Learned estimates of DFT results (not first-principles results)

We ran ML-r2SCAN meta-GGA on AsBaO6Pt [P312] and found that its vibrational free energy at 600 K is -51 meV atom⁻¹.
We ran ML-r2SCAN+U on Cl20Cr3Fe2K6Rh [P-1] and found that its vibrational free energy at 600 K is -169 meV atom⁻¹.
When F6MgMn [R-3] is calculated with ML-r2SCAN+U, the vibrational free energy at 600 K is -51 meV atom⁻¹.
We ran ML-r2SCAN meta-GGA on Sr4Sb6O19 [I23] and found that its vibrational free energy at 600 K is -46 meV atom⁻¹.
When GeSi64 [P-43m] is calculated with ML-r2SCAN meta-GGA, the vibrational free energy at 600 K is -57 meV atom⁻¹.
We ran ML-r2SCAN meta-GGA on Tl2CaCu(NO2)6 [Fmmm] and found that its vibrational free energy at 600 K is -68 meV atom⁻¹.
When O26Si4Sr3Ta6 [P-62m] is calculated with ML-r2SCAN meta-GGA, the vibrational free energy at 600 K is -41 meV atom⁻¹.
When Cl2H8Ir2O2RuTe2 [C2] is calculated with ML-r2SCAN+rVV10, the vibrational free energy at 600 K is 34 meV atom⁻¹.
We ran ML-r2SCAN+U on Mg2MnCr4NiF16 [P3m1] and found that its vibrational free energy at 600 K is -74 meV atom⁻¹.
When Ba2GdTaO6 [I4/m] is calculated with ML-r2SCAN meta-GGA, the vibrational free energy at 600 K is -107 meV atom⁻¹.
When Co2S5SbTl [I4_1cd] is calculated with ML-r2SCAN meta-GGA, the vibrational free energy at 600 K is -152 meV atom⁻¹.
We ran ML-r2SCAN+rVV10 on Ca3Ge4Mn4Sr [Pbam] and found that its vibrational free energy at 600 K is -162 meV atom⁻¹.
We ran ML-r2SCAN meta-GGA on F6K2NiRb [Fm-3m] and found that its vibrational free energy at 600 K is -150 meV atom⁻¹.
When Sr3NiSn2O9 [P-4] is calculated with ML-r2SCAN+U, the vibrational free energy at 600 K is -78 meV atom⁻¹.
When Ag2ZnSiS4 [I-4] is calculated with ML-r2SCAN+rVV10, the vibrational free energy at 600 K is -145 meV atom⁻¹.
When NdBi2Se4I [P4/mmm] is calculated with ML-r2SCAN meta-GGA, the vibrational free energy at 600 K is -233 meV atom⁻¹.
We ran ML-r2SCAN meta-GGA on AuInSr [P-62m] and found that its vibrational free energy at 600 K is -256 meV atom⁻¹.
When Cr3CsO5 [C2/m] is calculated with ML-r2SCAN meta-GGA, the vibrational free energy at 600 K is -37 meV atom⁻¹.
We ran ML-r2SCAN meta-GGA on RaSrCa8S10 [Pc] and found that its vibrational free energy at 600 K is -139 meV atom⁻¹.
We ran ML-r2SCAN+rVV10 on HgI2 [I4_1/acd] and found that its vibrational free energy at 600 K is -310 meV atom⁻¹.
We ran ML-r2SCAN meta-GGA on Fe2PdZr5 [I4/mcm] and found that its vibrational free energy at 600 K is -185 meV atom⁻¹.
When Ca3O5Pb [P6_3mc] is calculated with ML-r2SCAN meta-GGA, the vibrational free energy at 600 K is -76 meV atom⁻¹.
We ran ML-r2SCAN meta-GGA on AcK8O16Y7 [P1] and found that its vibrational free energy at 600 K is -97 meV atom⁻¹.
We ran ML-r2SCAN meta-GGA on IrMn3O6Y [R-3c] and found that its vibrational free energy at 600 K is -67 meV atom⁻¹.